Estimated by a model fitted to DFT

| Formula | Functional | Remark | Result |
|---|---|---|---|
| P63/mcm Hf5Al3N(10-10) on Pnma SrHfO3(001) | surrogate r²SCAN+rVV10 | this method failed a lab check: work of separation | work of separation (WoS) 1.8 J m-2 |
| rhombohedral Bi(0001) covered by cubic Pd(100) | surrogate r²SCAN+rVV10 | - | work of separation (WoS) 2.1 J m-2 |
| hexagonal MoTe2(0001) covered by trigonal CaMg2Bi2(0001) | surrogate r²SCAN+rVV10 | - | work of separation (WoS) 0.4 J m-2 |
| P4/mbm Nb3B2(100) on Pm-3m BaZrO3(110) | surrogate r²SCAN+rVV10 | this method failed a lab check: work of separation | work of separation (WoS) 2 J m-2 |
| hexagonal WC(10-10) covered by cubic PaIr3(110) | surrogate r²SCAN+rVV10 | - | work of separation (WoS) 4.9 J m-2 |
| trigonal Si3N4(10-10) covered by rhombohedral Ni3S2(01-12) | surrogate r²SCAN+rVV10 | this method failed a lab check: work of separation | work of separation (WoS) 2.5 J m-2 |
| orthorhombic CuSbS2(001) covered by tetragonal RbN3(100) | surrogate r²SCAN+rVV10 | - | work of separation (WoS) 0.4 J m-2 |
| cubic RuAl(110) covered by tetragonal La2BiO2(101) | surrogate r²SCAN+rVV10 | - | work of separation (WoS) 2 J m-2 |
| Ce(111) on ZrSi(111) (FeB structure) | surrogate r²SCAN+rVV10 | this method has passed no lab check, and failed one on pairs that react | interfacial cleavage energy 2.6 J m-2 |
| tetragonal Nb5Si3(101) covered by tetragonal NbIr(101) | surrogate r²SCAN+rVV10 | - | work of separation (WoS) 4.6 J m-2 |
| cubic HoTe(100) covered by hexagonal Zr(10-10) | surrogate r²SCAN+rVV10 | - | work of separation (WoS) 2 J m-2 |
| P63/mmc NiSb(10-11) on Immm Li2PdO2(011) | surrogate r²SCAN+rVV10 | this method failed a lab check: work of separation | work of separation (WoS) 1 J m-2 |
| trigonal Ag2BaS2(0001) covered by hexagonal Ta5N6(0001) | surrogate r²SCAN+rVV10 | this method failed a lab check: work of separation | work of separation (WoS) 2 J m-2 |
| cubic Ca(111) covered by cubic LuPd(100) | surrogate r²SCAN+rVV10 | - | work of separation (WoS) 2.4 J m-2 |
| tetragonal In(110) covered by hexagonal Mg(10-11) | surrogate r²SCAN+rVV10 | - | work of separation (WoS) 1.3 J m-2 |
| Fd-3m Ti2C(100) on Fm-3m Al(110) | surrogate r²SCAN+rVV10 | - | work of separation (WoS) 2.7 J m-2 |